Estimated by a model fitted to DFT

{"compound": "3C-SiC", "space_group": "F-43m", "system": "O on Si's site next to S on C's site", "method": "estimated HSE06", "remark": "shallow levels aren't counted", "transition level above valence band (+2/+1) [eV]": 1.81}